K2CuSe3F (space group Cm, no. 8), (010)-oriented surface; ML-r2SCAN; surface energy σ: 0.26 J/m^2
GaPdFe (space group P63/mmc, no. 194), (10-12)-oriented surface; ML-r2SCAN; surface energy σ: 1.40 J/m^2
Bi3Ag3Se4S2 (space group Pc, no. 7), (10-1)-oriented surface; ML-r2SCAN+rVV10; surface energy σ: 0.45 J/m^2
Sc3K3PoAsSe6 (space group P-42c, no. 112), (110)-oriented surface; ML-r2SCAN+rVV10; surface energy σ: 0.46 J/m^2
pentacopper silicide (space group P6322, no. 182), (0001)-oriented surface; ML-r2SCAN; surface energy σ: 1.41 J/m^2
AlPd2Y (space group Fm-3m, no. 225), (331)-oriented surface; ML-r2SCAN; surface energy σ: 1.16 J/m^2
rubidium manganese trichloride (space group Pm-3m, no. 221), (100)-oriented surface; ML-r2SCAN+U; surface energy σ: 0.26 J/m^2
ReAlMg3Ba2KN7 (space group Pmn21, no. 31), (100)-oriented surface; ML-r2SCAN; surface energy σ: 0.98 J/m^2